{"formula": "P0.57La0.23Zr0.2O1.04N0.75 glass", "xc": "ML-r2SCAN+rVV10", "remark": "a learned potential made the glass", "Young's modulus [GPa]": 98}
{"formula": "HfO2–Al2O3–Nb2O5 glass (83.7 mol% HfO2, 12.8 mol% Al2O3, 3.5 mol% Nb2O5)", "xc": "ML-r2SCAN+rVV10", "remark": "a learned potential made the glass", "Young's modulus [GPa]": 149}
{"formula": "Ge39Sb29S32 glass (at.%)", "xc": "ML-r2SCAN+rVV10", "remark": "a learned potential made the glass", "Young's modulus [GPa]": 38.2}
{"formula": "amorphous Cu30Zr34P15Fe21", "xc": "ML-DFT-r2SCAN", "remark": "a learned potential made the glass; the modulus is about 15% above a fully relaxed glass's", "Young's modulus [GPa]": 108}
{"formula": "amorphous In59Sn32Cu9 oxide", "xc": "ML-r2SCAN+rVV10", "remark": "a learned potential made the glass", "Young's modulus [GPa]": 112}
{"formula": "amorphous Si52N36O12 at 2.441 g/cm³", "xc": "ML-r2SCAN+rVV10", "remark": "a learned potential made the glass", "Young's modulus [GPa]": 147}
{"formula": "amorphous La63Y37 oxynitride with 47% N", "xc": "ML-r2SCAN+rVV10", "remark": "a learned potential made the glass", "Young's modulus [GPa]": 73}
{"formula": "Al2O3–Ga2O3–WO3 glass (62.7 mol% Al2O3, 19.1 mol% Ga2O3, 18.2 mol% WO3)", "xc": "ML-r2SCAN+rVV10", "remark": "a learned potential made the glass", "Young's modulus [GPa]": 128}
{"formula": "TiO2–Al2O3–In2O3–Y2O3 glass (78 mol% TiO2, 11.6 mol% Al2O3, 6.1 mol% In2O3, 4.3 mol% Y2O3)", "xc": "ML-r2SCAN+rVV10", "remark": "a learned potential made the glass", "Young's modulus [GPa]": 129}
{"formula": "amorphous W58B25P17 oxide", "xc": "ML-r2SCAN+rVV10", "remark": "a learned potential made the glass", "Young's modulus [GPa]": 37.4}
{"formula": "amorphous Al70Si22Ca8 oxide", "xc": "ML-r2SCAN+rVV10", "remark": "a learned potential made the glass", "Young's modulus [GPa]": 119}
{"formula": "amorphous Ge40Sn14Te46", "xc": "ML-r2SCAN+rVV10", "remark": "a learned potential made the glass", "Young's modulus [GPa]": 31.8}
{"formula": "B45C37H18 glass (2.650 g/cc)", "xc": "ML-r2SCAN+rVV10", "remark": "a learned potential made the glass", "Young's modulus [GPa]": 440}
{"formula": "amorphous Zn54Fe30Si16 oxide", "xc": "ML-r2SCAN+rVV10", "remark": "a learned potential made the glass", "Young's modulus [GPa]": 87}
{"formula": "Ti77Si14N9 glass (at.%, 2.851 g/cc)", "xc": "ML-r2SCAN+rVV10", "remark": "a learned potential made the glass", "Young's modulus [GPa]": 181}
{"formula": "amorphous Sb71Ag7Se17S5", "xc": "ML-r2SCAN+rVV10", "remark": "a learned potential made the glass", "Young's modulus [GPa]": 30.8}